Machine-learning estimates, not calculations

Pm-3m TiTc(100) on Pm-3m Sc3InN(100) by estimated r2SCAN+rVV10 → work of separation W_sep 4.95 J/m²
A15 W (111)/orthorhombic MoGe2 (001) by estimated r2SCAN+rVV10 → work of separation W_sep 5.58 J/m²